Within ML-r2SCAN, a LaNb gate on a-ZrO$_{2}$, with 4.5 O/nm² at the interface (remark: a learned potential made the glass) is found to have a unrelaxed work of separation of 3.78 J/m².
Ti3Ir on amorphous SiO2 was studied in ML-r2SCAN (remark: a learned potential made the glass), where its unrelaxed work of separation equals 2.95 J/m².
Within ML-r2SCAN, a crystalline TaC gate on a-Al$_{2}$O$_{3}$, with 7 O/nm² at the interface (remark: a learned potential made the glass) is found to have a unrelaxed work of separation of 1.79 J/m².
Within ML-r2SCAN, crystalline V3MoC4 on amorphous ZrO2 (remark: a learned potential made the glass) is found to have a unrelaxed work of separation of 1.32 J/m².
a MoOs gate on a-HfSiO$_{4}$ was studied in ML-r2SCAN (remark: a learned potential made the glass), where its unrelaxed work of separation equals 1.69 J/m².
Within ML-r2SCAN, a CoLa gate on a-HfO$_{2}$, with 4.5 O/nm² at the interface (remark: a learned potential made the glass) is found to have a unrelaxed work of separation of 3.02 J/m².
Within ML-r2SCAN, a crystalline Zr$_{3}$FeCd$_{4}$ gate on a-Al$_{2}$O$_{3}$ (remark: a learned potential made the glass) is found to have a unrelaxed work of separation of 1.88 J/m².
crystalline Tc on amorphous HfO2 with 4.5 O/nm² between them was studied in ML-r2SCAN (remark: a learned potential made the glass), where its unrelaxed work of separation equals 2.30 J/m².
a ReTa gate on a-SiO$_{2}$ was studied in ML-r2SCAN (remark: a learned potential made the glass), where its unrelaxed work of separation equals 2.35 J/m².
Within ML-r2SCAN, a Sr$_{3}$Ti gate on a-HfO$_{2}$ (remark: a learned potential made the glass) is found to have a unrelaxed work of separation of 2.84 J/m².
an Au$_{3}$Mn gate on a-ZrO$_{2}$, with 7 O/nm² at the interface was studied in ML-r2SCAN (remark: a learned potential made the glass), where its unrelaxed work of separation equals 2.98 J/m².
Within ML-r2SCAN, a Pb$_{3}$Ta gate on a-Al$_{2}$O$_{3}$ (remark: a learned potential made the glass) is found to have a unrelaxed work of separation of 0.27 J/m².
a crystalline NbRe gate on a-HfO$_{2}$ was studied in ML-r2SCAN (remark: a learned potential made the glass), where its unrelaxed work of separation equals 3.11 J/m².
Mg3Fe on amorphous HfO2 was studied in ML-r2SCAN (remark: a learned potential made the glass), where its unrelaxed work of separation equals 1.80 J/m².
Within ML-r2SCAN, a crystalline Hf gate on a-SiO$_{2}$ (remark: a learned potential made the glass) is found to have a unrelaxed work of separation of 3.34 J/m².
Within ML-r2SCAN, a VPt gate on a-HfSiO$_{4}$, with 2 O/nm² at the interface (remark: a learned potential made the glass) is found to have a unrelaxed work of separation of 1.72 J/m².
Within ML-r2SCAN, Zn3Cu on amorphous ZrO2 (remark: a learned potential made the glass) is found to have a unrelaxed work of separation of 0.85 J/m².
a largely disordered PbZn gate on a-HfO$_{2}$, with 7 O/nm² at the interface was studied in ML-r2SCAN (remark: a learned potential made the glass), where its unrelaxed work of separation equals 3.08 J/m².
Within ML-r2SCAN, largely disordered Ru3W on amorphous Al2O3 with 2 O/nm² between them (remark: a learned potential made the glass) is found to have a unrelaxed work of separation of 1.93 J/m².
Within ML-r2SCAN, a CuSi gate on a-Al$_{2}$O$_{3}$ (remark: a learned potential made the glass) is found to have a unrelaxed work of separation of 1.20 J/m².
Within ML-r2SCAN, largely disordered CaW on amorphous SiO2 (remark: a learned potential made the glass) is found to have a unrelaxed work of separation of 3.35 J/m².
an AlZn gate on a-HfSiO$_{4}$ was studied in ML-r2SCAN (remark: a learned potential made the glass), where its unrelaxed work of separation equals 0.99 J/m².
a crystalline V$_{3}$AlN$_{4}$ gate on a-ZrO$_{2}$ was studied in ML-r2SCAN (remark: a learned potential made the glass), where its unrelaxed work of separation equals 2.12 J/m².
Within ML-r2SCAN, a Sr$_{3}$Si gate on a-SiO$_{2}$ (remark: a learned potential made the glass) is found to have a unrelaxed work of separation of 2.76 J/m².
Within ML-r2SCAN, crystalline IrTa on amorphous SiO2 (remark: a learned potential made the glass) is found to have a unrelaxed work of separation of 2.29 J/m².
Within ML-r2SCAN, a Co$_{3}$Sc gate on a-HfO$_{2}$ (remark: a learned potential made the glass) is found to have a unrelaxed work of separation of 3.36 J/m².
Within ML-r2SCAN, a Pt$_{3}$Mo gate on a-Al$_{2}$O$_{3}$, with 4.5 O/nm² at the interface (remark: a learned potential made the glass) is found to have a unrelaxed work of separation of 2.17 J/m².
Within ML-r2SCAN, a Ti$_{3}$Lu gate on a-HfO$_{2}$ (remark: a learned potential made the glass) is found to have a unrelaxed work of separation of 4.11 J/m².
Pt3Mo on amorphous HfO2 with 4.5 O/nm² between them was studied in ML-r2SCAN (remark: a learned potential made the glass), where its unrelaxed work of separation equals 2.81 J/m².
a CrTl gate on a-Al$_{2}$O$_{3}$ was studied in ML-r2SCAN (remark: a learned potential made the glass), where its unrelaxed work of separation equals 0.38 J/m².
Within ML-r2SCAN, a NbPt gate on a-HfO$_{2}$ (remark: a learned potential made the glass) is found to have a unrelaxed work of separation of 2.95 J/m².
a Zr$_{3}$Ti gate on a-HfO$_{2}$ was studied in ML-r2SCAN (remark: a learned potential made the glass), where its unrelaxed work of separation equals 3.86 J/m².